Output of a DFT surrogate for materials that may not exist

ML-r²SCAN+rVV10 gives Cu2HfRuS5 in I-4, #82 a predicted bandgap of 0.00 eV. ML-r²SCAN, from the Fermi surface gives ordered Na0.875Li0.125AgPt7 in I4/mmm, #139 a mean intraband plasma frequency of 3.75 eV. ML-r²SCAN predicts that NaPuWMoO8 in Fmmm, #69 has a ΔE_f of -2.55 eV/atom. ML-r²SCAN predicts that Ca2Ir3Ge5 in Ibam, #72 has a bare plasma frequency ω_pl of 2.49 eV. ML-r²SCAN gives a neutral tellurium monovacancy in La5VSnTeSe in Cmce, #64 (tellurium-rich environment) an E_form of 4.58 eV. ML-HSE06 gives Sn2GeO4 in P-1 a predicted bandgap of 2.31 eV. ML-HSE06 with spin-orbit coupling where it matters, averaged at 300 K, over all directions gives FrCsTeO2F4 in P21/m a ⟨m_h*⟩ (HSE06) of 9.3 m_0. ML-r²SCAN predicts that Ta2Mo2As in P4/nmm, #129 has a predicted bandgap of 0.00 eV. ML-r²SCAN predicts that Ca8Y5SnS10 in R3m, #160 has a predicted bandgap of 0.00 eV. ML-HSE06 with spin-orbit coupling where it matters, over all directions gives KUS3 in I4/mcm, #140 an electron effective mass of 3.9 m_0. ML-r²SCAN predicts that a (001)-oriented surface of Zr2InFe4Ag2Mo in P-4m2, #115 has a surface energy per unit area of 1.26 J/m^2. ML-r²SCAN+D3 gives glassy Se0.39Te0.34As0.18Ge0.09 (remark: a learned potential made the glass) an energy of formation per atom of 0.00 eV/atom. ML-r²SCAN+rVV10 gives Pa-3 FeS2(100) on F-43m AlSb(110) (remark: this method failed a lab check) a work of separation (WoS) of 0.94 J/m^2. ML-r²SCAN+rVV10 predicts that Pu4BiTe2 in Cmcm, #63 has a bare plasma frequency ω_pl of 1.21 eV. ML-DD-RSH-CAM gives germanium-site gallium in ordered Ge0.4375Si0.5625 in Pm, #6 (remark: further charges may be stable) a charge-state transition level (0/-) referenced to the VBM of 0.00 eV. ML-r²SCAN+rVV10 with HSE06 band edges predicts that the Tl(0001)/1L-MoS2 junction (remark: this method failed a lab check) has a barrier height Φ_Bn of 0.22 eV.